Output of a DFT surrogate for known or invented materials (not calculations).

Q: What does ML-r2SCAN+rVV10 give for AlBeCdCuTe4 (space group Pmn21)?
A: The electron band mass is 0.41 m₀.

Task: estimate the ML-r2SCAN result for NaLiC12 (space group P-6m2).
Answer: free-carrier plasma frequency 5.04 eV

Q: What does ML-r2SCAN give for the interface between Hf5Sn3 and InGaAs2(110)?
A: The interfacial energy per unit area (γ_int) is -0.03 J/m^2.

Q: What does ML-r2SCAN with HSE06 band edges give for S on Na's site in NaTmS2 (space group R-3m) (remark: further charges may be stable; 4f levels left out)?
A: The trap level Et − Ev (0/-) is 1.49 eV.

Task: estimate the ML-HSE06 result for calcium bismuth niobate (space group Cmc21).
Answer: predicted energy band gap 3.91 eV

Task: estimate the ML-r2SCAN+rVV10 with HSE06 band edges result for single-layer GaSe supported on Ru(11-20) (remark: this method failed a lab check).
Answer: n-SBH 1.04 eV

Task: estimate the ML-r2SCAN result for La2NbO5 (space group P63/mcm).
Answer: shear modulus μ 53 GPa

Task: estimate the ML-r2SCAN result for Au3Ca2Zn (space group R-3m).
Answer: shear modulus μ 26.5 GPa

Task: estimate the ML-r2SCAN+rVV10 result for single-layer BiOBr supported on PtTe2.
Answer: unrelaxed work of adhesion 0.22 J/m^2

Task: estimate the ML-HSE06 result for amorphous Al68Mg23Si9 oxide (remark: a learned potential made the glass).
Answer: predicted Eg (with band tails) 5.07 eV

Task: estimate the ML-r2SCAN+rVV10 with HSE06 band edges result for Au(111) on La2SiO5(−101) (X1 oxyorthosilicate structure).
Answer: n-SBH 3.69 eV

Q: What does ML-HSE06 give for the (100) surface of Ag2SeS3 (space group Cc) (from the bulk band edges)?
A: The ionization energy is 6.03 eV.

Q: What does ML-r2SCAN+rVV10 with HSE06 band edges give for a substitutional Rh impurity at the Se site (RhSe) in Se5Te (space group C2) (at the chemical potential limit most favorable to the defect) (remark: further charges may be stable)?
A: The defect formation enthalpy with the Fermi energy at midgap is 1.99 eV.

Q: What does ML-r2SCAN+rVV10 with HSE06 band edges give for the trigonal PbSb2O6(10-11)/cubic BeS(110) interface?
A: The ΔEv (PbSb2O6 relative to BeS) is -0.73 eV.

Q: What does ML-r2SCAN+rVV10 give for B2C4Ca (space group Amm2)?
A: The shear modulus μ is 87 GPa.

Q: What does ML-r2SCAN+rVV10 give for amorphous 78.8WO3·21.2In2O3 (remark: a learned potential made the glass)?
A: The formation energy is -2.15 eV per atom.

Task: estimate the ML-r2SCAN+rVV10 result for LaNbCrBO11 (space group P-1).
Answer: E_f -2.30 eV per atom

Task: estimate the ML-r2SCAN result for Ta3CeBr3Cl4 (space group P3m1).
Answer: r2SCAN electronic dielectric constant 6.63

Q: What does ML-r2SCAN+rVV10 give for an Os(0001)/LaAlO3(10−14) stack (remark: this method failed a lab check)?
A: The interface separation energy is 1.43 J/m^2.

Task: estimate the ML-r2SCAN+rVV10 with HSE06 band edges result for Fd-3m ZnGa2O4(110) on I-42d ZnSnAs2(110).
Answer: ΔEv (ZnGa2O4 relative to ZnSnAs2) -3.14 eV

Q: What does ML-r2SCAN give for Cr3B4 on Cd2SeTe(001)?
A: The interfacial energy per unit area (γ_int) is 1.88 J/m^2.

Task: estimate the ML-r2SCAN+rVV10 result for In6KPt3Te3Zr4 (space group P4/mmm).
Answer: free-carrier plasma frequency 2.96 eV

Task: estimate the ML-r2SCAN+rVV10 result for the (100) Br3F4HgTl surface (space group P21/m).
Answer: ionization energy 6.99 eV

Task: estimate the ML-r2SCAN+rVV10 with HSE06 band edges result for an Al(001)/KTaO3(110) stack.
Answer: n-SBH -0.55 eV